## crystalline Hf3WN4 on amorphous Al2O3
ML-r²SCAN results
remark: a learned potential made the glass; this method failed a lab check
effective work function of the metal on the dielectric: 4.9 eV

## DyCuZrS4 (space group Imma)
ML-r²SCAN results
remark: without LO-TO splitting
highest phonon wavenumber at q = 0 (without LO–TO splitting): 353 1/cm